ML estimates for materials that may not exist (not simulated directly).

Cu6NiGeO8 (F-43m) by ML-r²SCAN -> stiffness matrix element C11 204 GPa
Ca3BCAsCl2 (Pnma) by ML-r²SCAN -> Fröhlich polaron coupling constant for holes 2.55
Au2InS3 (Cc) by ML-r2SCAN+rVV10 -> lattice vibrational free energy at 200 K -2.1 meV/atom
Ca3Al (P63/mmc) by ML-r²SCAN -> reflectivity (650 nm) 60.4 %
amorphous In65Bi14Al12Ca9 oxide by ML-r2SCAN with HSE06's shift (remark: a learned potential made the glass; this method failed a lab check) -> refractive index at 633 nm 2.104
Zr4Cu2S (C2/m) by ML-r²SCAN -> lattice vibrational free energy at 1000 K -385 meV/atom
Pd4GaSnSb2 (I4/mmm) by ML-r²SCAN -> average imaginary part of the interband relative permittivity (800–2500 nm) 39.5
C8H22Br2O7 (P3) by ML-r2SCAN with spin–orbit coupling -> conduction-band spin splitting Δc 0.0 meV
CoV16In7O56 (R-3) by ML-r²SCAN -> spontaneous magnetization 0.027 T
Ca2BiAlSe5 (Cmc21) by ML-r²SCAN -> r2SCAN-calculated gap in the absence of spin-orbit effects 1.97 eV
La2Pt2Nb (P4/mbm) by ML-r²SCAN -> bare intraband plasma frequency ħω_p 3.57 eV
SbAs (F-43m) by ML-r²SCAN -> ionic permittivity 0.85